Machine-learning estimates, not calculations

Within ML-estimated HSE06 hybrid DFT, the Ge-S pair (Ge_Zr–S_O) in monoclinic ZrO2 is found to have a pairing energy (positive if bound) for Fermi energy at mid-gap of 1.42 eV.

Within surrogate HSE06 hybrid DFT, a defect pair of the O interstitial and the vanadium interstitial in diamond cubic Si in Fd-3m is found to have a pairing energy (positive if bound) for Fermi energy at the valence band edge of 0.58 eV.

The B-Cu pair (B_Si–Cu_i) in alpha-quartz SiO2 in P3_221 was studied in ML-HSE06 hybrid DFT, where its pairing energy (positive if bound) for neutral defects equals 6.24 eV.

The C-Cl pair (C_i–Cl_i) in cubic diamond (C) was studied in ML-estimated HSE06 hybrid DFT, where its pairing energy (positive if bound) for neutral defects equals 4.43 eV.

Within surrogate HSE06 hybrid DFT, the Zr-Fe pair (Zr_B–Fe_i) in cubic BAs in F-43m is found to have a pairing energy (positive if bound) for Zr_B⁺ + Fe_i⁺ -> (Zr_B–Fe_i)²⁺ of -0.18 eV.

Within ML-estimated HSE06 hybrid DFT, the Se-Na pair (Se_P–Na_i) in zinc blende InP is found to have a pairing energy (positive if bound) for neutral defects of -0.39 eV.

The Al-Ca pair (Al_La–Ca_La) in hexagonal La2O3 in P-3m1 was studied in ML-predicted HSE06 hybrid DFT, where its pairing energy (positive if bound) for Al_La⁺ + Ca_La⁻ -> (Al_La–Ca_La)⁰ equals 0.23 eV.

Li on W's site next to Se on S's site in 2H-WS2 in P63/mmc was studied in ML-estimated HSE06 hybrid DFT, where its pairing energy (positive if bound) for Li_W²⁻ + Se_S⁰ -> (Li_W–Se_S)²⁻ equals 0.22 eV.

Within surrogate HSE06 hybrid DFT, the Al-Be pair (Al_Ga–Be_Ga) in zinc blende GaAs in F-43m is found to have a pairing energy (positive if bound) for neutral defects of -0.02 eV.

Within ML-predicted HSE06 hybrid DFT, Sr on Zr's site next to Ti on Hf's site in HfZrO4 in Pc (an ordered alloy) is found to have a pairing energy (positive if bound) for Sr_Zr²⁻ + Ti_Hf²⁻ -> (Sr_Zr–Ti_Hf)⁴⁻ of -0.48 eV.

Within ML-estimated HSE06 hybrid DFT, the Li-Li pair (Li_i–Li_i) in monoclinic HfO2 in P2_1/c is found to have a pairing energy (positive if bound) for Fermi energy at the conduction band edge of 0.21 eV.

Cl on S's site next to In on Zn's site in zinc-blende ZnS in F-43m was studied in ML-estimated HSE06 hybrid DFT, where its pairing energy (positive if bound) for neutral defects equals 0.55 eV.

Within ML-HSE06 hybrid DFT, La on In's site next to interstitial Fe in bixbyite In2O3 in Ia-3 is found to have a pairing energy (positive if bound) for Fermi level at the host's own trapped hole's level of -0.08 eV.

Within ML-HSE06 hybrid DFT, the Cl-F pair (Cl_O–F_O) in rutile GeO2 in P4_2/mnm is found to have a pairing energy (positive if bound) for Cl_O⁺ + F_O⁺ + 2 e⁻ -> (Cl_O–F_O)⁰ of 0.04 eV.

The Si-Cu pair (Si_Sn–Cu_i) in alpha-SnO was studied in ML-predicted HSE06 hybrid DFT, where its pairing energy (positive if bound) for Si_Sn⁰ + Cu_i⁺ -> (Si_Sn–Cu_i)⁺ equals 0.31 eV.

The Se-Ti pair (Se_N–Ti_Ga) in wurtzite GaN in P6_3mc was studied in ML-predicted HSE06 hybrid DFT, where its pairing energy (positive if bound) for Se_N⁺ + Ti_Ga⁰ -> (Se_N–Ti_Ga)⁺ equals 0.31 eV.

Within ML-predicted HSE06 hybrid DFT, P on C's site next to Y on C's site in 4H-SiC in P63mc is found to have a pairing energy (positive if bound) for neutral defects of 1.68 eV.

Within estimated HSE06 hybrid DFT, the Ag-vacancy pair (Ag_Si–Vac_N) in beta-Si3N4 is found to have a pairing energy (positive if bound) for neutral defects of 5.63 eV.

Within ML-estimated HSE06 hybrid DFT, the Ru-Li pair (Ru_Ge–Li_i) in Ge-I is found to have a pairing energy (positive if bound) for neutral defects of 0.31 eV.

The W-Y pair (W_Ga–Y_In) in CuAu-type In0.5Ga0.5As (atomically ordered alloy) was studied in surrogate HSE06 hybrid DFT, where its pairing energy (positive if bound) for W_Ga⁺ + Y_In⁰ -> (W_Ga–Y_In)⁺ equals 0.03 eV.

The Sr-Mn pair (Sr_Zn–Mn_i) in InGaZnO4 in P2/m (atomically ordered alloy) was studied in ML-estimated HSE06 hybrid DFT, where its pairing energy (positive if bound) for Sr_Zn⁰ + Mn_i⁰ -> (Sr_Zn–Mn_i)⁰ equals 0.09 eV.

The C-Cu pair (C_Ca–Cu_i) in CaF2 in Fm-3m was studied in ML-HSE06 hybrid DFT, where its pairing energy (positive if bound) for C_Ca³⁻ + Cu_i⁻ -> (C_Ca–Cu_i)⁴⁻ equals 3.34 eV.

Within surrogate HSE06 hybrid DFT, the P-Li pair (P_Y–Li_i) in cubic Y2O3 in Ia-3 is found to have a pairing energy (positive if bound) for Fermi energy at the conduction band edge of 1.87 eV.

Within ML-HSE06 hybrid DFT, the Ca-Lu pair (Ca_Zn–Lu_Zn) in ZnTe in F-43m is found to have a pairing energy (positive if bound) for Ca_Zn⁰ + Lu_Zn⁻ -> (Ca_Zn–Lu_Zn)⁻ of 0.02 eV.

The Al-Se pair (Al_Sc–Se_O) in cubic Sc2O3 in Ia-3 was studied in ML-estimated HSE06 hybrid DFT, where its pairing energy (positive if bound) for Al_Sc⁰ + Se_O⁴⁺ -> (Al_Sc–Se_O)⁴⁺ equals 1.62 eV.

Within ML-predicted HSE06 hybrid DFT, the As-O pair (As_Ge–O_Ge) in zinc blende Si0.5Ge0.5 (atomically ordered alloy) is found to have a pairing energy (positive if bound) for As_Ge⁺ + O_Ge²⁻ -> (As_Ge–O_Ge)⁻ of 1.05 eV.

Within ML-HSE06 hybrid DFT, the F-H pair (F_N–H_i) in hexagonal BN is found to have a pairing energy (positive if bound) for F_N⁺ + H_i⁻ -> (F_N–H_i)⁰ of 3.04 eV.

Within estimated HSE06 hybrid DFT, the Li-Na pair (Li_i–Na_i) in β-Ga2O3 in C2/m is found to have a pairing energy (positive if bound) for Fermi level at the host's own trapped hole's level of -0.19 eV.

Within ML-HSE06 hybrid DFT, the N-Fe pair (N_O–Fe_i) in B1 MgO is found to have a pairing energy (positive if bound) for N_O⁻ + Fe_i⁺ -> (N_O–Fe_i)⁰ of 1.03 eV.

Within ML-predicted HSE06 hybrid DFT, the Sn-Te pair (Sn_Al–Te_N) in wurtzite AlN in P6_3mc is found to have a pairing energy (positive if bound) for Sn_Al⁻ + Te_N⁰ -> (Sn_Al–Te_N)⁻ of 1.34 eV.

Within ML-estimated HSE06 hybrid DFT, the Be-vacancy pair (Be_W–Vac_W) in 2H-WSe2 is found to have a pairing energy (positive if bound) for Be_W²⁻ + Vac_W⁻ -> (Be_W–Vac_W)³⁻ of 0.47 eV.

Within surrogate HSE06 hybrid DFT, the Be-Na pair (Be_Al–Na_i) in sapphire (Al2O3) is found to have a pairing energy (positive if bound) for Be_Al⁰ + Na_i⁺ -> (Be_Al–Na_i)⁺ of 0.6 eV.